Source of all values: a machine-learned model estimating the named method's output, not calculations or measurements. Some random noise has been added.

If you need the segregation energy for a single As atom replacing Si located at the Si (111)/Sn boundary (remark: an idealized interface), ML-predicted r2SCAN meta-GGA gives -1.0 eV.
In the ML-predicted r2SCAN meta-GGA description of MoC (10-11) covered first with 6.6 atoms of H per square nanometre and then with K (110) (remark: not checked against measurements), the relaxed separation work (lower of the values for leaving the impurity on the film or on the substrate) is 0.9 J/m2.
The entry for Ga at a site normally held by Ge placed at the Cd-on-Ge (001) interface (remark: an idealized interface) records the ML-predicted r2SCAN meta-GGA bulk-to-interface segregation energy as -0.4 eV.
[ML-predicted HSE06 hybrid DFT] The binding energy (positive if they attract) (between neutral defects) for an interstitial Al atom complexed with W replacing B in cubic boron arsenide is 0.3 eV.
The ML-predicted r2SCAN meta-GGA dopant segregation energy (best interface site relative to the semiconductor interior, negative if the interface is preferred) for one B atom in an interstitial position at the interface of NiB on Si (110) (remark: an idealized interface) is about -3.5 eV.
ML-predicted HSE06 hybrid DFT association energy for neutral pair from neutral constituents (energy cost of separating the pair) for a vacancy of Al next to interstitial vanadium in zinc-blende AlAs (F-43m): 4.7 eV.
